1. amorphous Al₂O₃-MgO (molar ratio 69.5:30.5): an ML model of a learned potential volumetric mass density 2.89 g/cm3
2. HfCr in Pm-3m, (110) surface: ML-r2SCAN+rVV10 E_vac − E_F 4.37 eV
3. nickel disilicide (111) [Fm3̄m]/lanthanum oxyorthosilicate (010) [P2₁/c] contact: ML-r2SCAN+rVV10 with HSE06 band edges (remark: this method failed a lab check) n-type Schottky barrier 2.33 eV
4. TiB₄(110) surface in P4/mbm: ML-r2SCAN E_vac − E_F 4.37 eV
5. amorphous N (ρ = 2.771 g/cm³): ML-r2SCAN+rVV10 (remark: a learned potential made the glass) tensile modulus 273 GPa
6. Be2AsP in P212121, (101) surface: ML-r2SCAN γ_surf 0.80 J/m2
7. C₁₂H₁₆O₃ in P1̄: ML-HSE06 predicted energy band gap 4.62 eV
8. Al₂₄Ga₇CoBN₃₃ in R3m: ML-r2SCAN predicted energy band gap 0.92 eV
9. Rh₃W in P2₁/m: ML-r2SCAN predicted energy band gap 0.00 eV
10. NaNbSeS in P6₃mc: ML-HSE06 predicted energy band gap 1.08 eV
11. Rb2AuBrCl8 in Immm: ML-r2SCAN effective mass of holes 3.14 m_0
12. Ba₆Au₂NS in P2₁/c: ML-r2SCAN+rVV10 G-modulus 10.7 GPa
13. Hf₂ZrC in Cmmm: ML-PBEsol + spin-orbit coupling electron-phonon resistivity at 300 K 33.7 uOhm cm
14. Mn₇C in Cmcm: ML-r2SCAN electron-phonon resistivity at 300 K 69 uOhm cm
15. titanium trialuminide (112) [I4/mmm]/InGaN₂(010) [Pmc2₁] [wurtzite (10-10)] contact: ML-r2SCAN+rVV10 with HSE06 band edges (remark: this method failed a lab check) n-type Schottky barrier -0.13 eV
16. amorphous Si₀.₈₈La₀.₀₆Ta₀.₀₆O₁.₀₂N₀.₆₅: an ML model of a learned potential volumetric mass density 3.29 g/cm3
17. boron phosphate (100) [I4̄]/copper indium diselenide (101) [I4̄2d] interface: ML-r2SCAN+rVV10 with HSE06 band edges VBO (BPO₄ relative to CuInSe₂) -6.29 eV
18. In₂C₄As₂N₂H₁₆Se₇ in C2/c: ML-r2SCAN+rVV10 effective mass of holes 4.4 m_0
19. film of titanium diselenide (0001) [P3̄m1] on holmium(101̄0) [P6₃/mmc], coincidence cell 3: ML-r2SCAN+rVV10 (remark: this method failed a lab check) work of separation (WoS) 2.48 J/m2
20. Ti4Cu in Fmmm: ML-r2SCAN bulk modulus B 119 GPa
21. Sr2Sn in Pnma, interstitial H, in the growth that favours it most: ML-r2SCAN with HSE06 band edges (remark: further charges may be stable) formation energy with the Fermi level at midgap 0.64 eV
22. amorphous Bi₂O₃-Ta₂O₅-TeO₂ (molar ratio 39.7:32.8:27.6): ML-r2SCAN with HSE06's shift (remark: a learned potential made the glass; this method failed a lab check) predicted E_Tauc 3.86 eV
23. Sr₂NiRh in R3m: ML-r2SCAN G-modulus 11.6 GPa
24. Ba₂MgP₂ in Cmc2₁: ML-HSEsol electronic part of the relative permittivity (ε_el) 7.27